All values below are estimates from a machine-learned model of what the named method would give, not calculations or measurements. Some random noise has been added.

In the ML-predicted r2SCAN+rVV10 description of LaOBr(001) covered first with 12.8 atoms of P per square nanometre and then with Ni(111) (remark: this method failed a lab check: a work of adhesion's change between two substrates), the impurity-modified work of separation is 0.37 J/m2.
Method: ML-predicted HSE06; property: binding energy (positive if they attract) (between neutral defects); structure: the complex formed by a Li-on-Ge substitution and a Li interstitial defect in zinc blende Si0.5Ge0.5 (ordered alloy); value: 1.9 eV.
At the ML-predicted r2SCAN level, the segregation energy (negative when the best interface site is more stable than a site inside the semiconductor) for CaGe (CrB type) on Si(110) with substitutional In at the interface (remark: an idealized interface) is about -0.8 eV.
As for a layer of Al3Sc(111) on a substrate of TiSi(001) with 5.7e14 B atoms per square centimetre sandwiched between them (remark: this method has passed no lab check, and failed one on pairs that react), the relaxed work of adhesion with ML-predicted r2SCAN+rVV10 comes out at about 2.8 J/m2.
The ML-predicted HSE06 result for the binding energy (positive if they attract) (between neutral defects) of an Ag–Ga defect pair (Ag_Si–Ga_Si) in zinc blende Si0.5Ge0.5 (F-43m, No. 216, ordered alloy) is 0.45 eV.
The predicted interfacial segregation energy (energy at the preferred interface site, taking the semiconductor interior as zero) for an interface between Ir2Si and Si(110) containing the Ta_i defect (remark: an idealized interface), using ML-predicted r2SCAN, is about -2.8 eV.
Our ML-predicted HSE06 estimate of the binding energy (positive if they attract) (between neutral defects) for Co_{i}–Bi_{N} in wurtzite AlN (P63mc, hexagonal) is 0.99 eV.
Estimated binding energy E_b (positive if bound) for neutral defects for an interstitial Cr atom next to a Nb substitutional (Cr_i–Nb_Ge) in germanium (Ge) (ML-predicted HSE06): 1.89 eV.
The ML-predicted r2SCAN+rVV10 result for the work of adhesion (energy per area to part the interface into relaxed surfaces, leaving the impurity where the energy is lower) of the Be(0001)/YB2(10-11) stack with O at a coverage of 0.44 ML between the layers (remark: this method has passed no lab check, and failed one on pairs that react) is 1.6 J/m2.
